{"compound": "NiH12C13I2N9", "space_group": "C2/c", "method": "ML-r²SCAN+rVV10", "stiffness coefficient c11 [GPa]": 28}
{"compound": "CaCrC2", "space_group": "Pna21", "method": "ML-r2SCAN meta-GGA", "vibrational free energy F_vib at T = 100 K [meV per atom]": 74.6}
{"compound": "Y2Er2TiP2S7", "space_group": "Ama2", "method": "ML-r²SCAN+rVV10", "electron effective mass along the c axis [m_e]": 1.96}
{"compound": "Y3Zn2Ge4", "space_group": "C2/m", "method": "ML-r2SCAN meta-GGA", "ε″ (interband, 5 eV)": 9.3}
{"compound": "RbNaSiO3", "space_group": "C2/c", "system": "(101) slab", "method": "ML-r2SCAN meta-GGA", "estimated surface electronic gap [eV]": 3.61}
{"compound": "Zr2TiZn4Pt", "space_group": "P-6", "method": "ML-r2SCAN meta-GGA", "elastic modulus (E) [GPa]": 125}
{"compound": "K2AuH5", "space_group": "P1", "method": "ML-r²SCAN shifted to the HSE06 gap", "estimated absorption onset energy minus bandgap [eV]": 0.129}
{"compound": "La2Mn3Si", "space_group": "R-3m", "method": "ML-r2SCAN meta-GGA", "√⟨v_F²⟩ [×10⁵ m/s]": 2.31}
{"compound": "B5SnBi4", "space_group": "I4/m", "method": "ML-r²SCAN+rVV10", "ħω_p (intraband, unscreened) [eV]": 4.50}
{"compound": "KP4N7", "space_group": "Pnma", "method": "ML-r2SCAN meta-GGA", "highest zone-centre LO frequency [1/cm]": 1414}
{"compound": "Ti2Tl2Ga4Se2O11", "space_group": "Pmm2", "system": "at 300 K", "method": "ML-r2SCAN meta-GGA", "phonon thermal conductivity for a grain size of 100 nm [W/mK]": 1.89}
{"compound": "magnesium tantalate (MgTa2O6)", "space_group": "Imm2", "method": "ML-HSE06 hybrid DFT", "total magnetic moment per atom [μB/atom]": 0.000}
{"compound": "Ca7LaHfSc2", "space_group": "P2/m", "method": "ML-r2SCAN meta-GGA", "sound velocity vT (shear mode) [km s⁻¹]": 2.21}
{"compound": "tetragonal samarium vanadate", "space_group": "I4_1/amd", "method": "ML-r²SCAN shifted to the HSE06 gap", "ordinary index no at 589 nm (E ⊥ c)": 1.99}
{"compound": "DyHo2IBr2O3", "space_group": "P-3m1", "method": "ML-r2SCAN meta-GGA", "stiffness coefficient c33 [GPa]": 25}
{"compound": "Pr2ZnVO6", "space_group": "P2_1/c", "method": "ML-r²SCAN+U", "density-of-states mass md* for holes [m_e]": 7.9}